Provenance: each value below was estimated by a machine-learned model emulating the named method, and none was calculated or measured. Some random noise has been added.

We report the ML-predicted HSE06 pair stabilization energy (energy saved by combining two neutral defects into a neutral complex) for a single hydrogen atom replacing S as a nearest neighbour of arsenic substituting for S in monolayer MoS2 as 1.1 eV.
The short answer is that the ML-predicted HSE06 binding energy for neutral defects (positive means attraction) for the Bi-C pair (Bi(O)–C(i)) in ZnO is about 0.8 eV.
For F on O's site next to Fe on Be's site in wurtzite BeO (P63mc), the binding energy (energy released on pairing) for neutral defects at the ML-predicted HSE06 level of theory is 1.4 eV.
For a system consisting of a complex of a substitutional Mo impurity at the Zn site and interstitial Co in zinc blende ZnS (F-43m), the ML-predicted HSE06 binding energy E_b (neutral pair from neutral constituents, > 0 is attractive) is 2.1 eV.
If ML-predicted HSE06 is used for a vacancy of As next to interstitial B in zinc-blende GaAs (F-43m), the resulting binding energy (positive if they attract) (between neutral defects) is about 4.2 eV.
Checked the ML-predicted HSE06 Eb for neutral pair from neutral constituents (isolated defects minus complex) for the Nb interstitial adjacent to the Zr interstitial (Nb(i)–Zr(i)) in zinc-blende gallium monophosphide and got 1.7 eV.
